Estimates, from a fitted model

In contrast, SrCa2Si2 [I4/mmm] has an ML-estimated lattice constant a of 5.197 Å.
> what's the room-temperature ML-estimated lattice constant a of Mn0.21Co0.79Sb2O4 (P42/mbc, No. 135)?
0.89 nm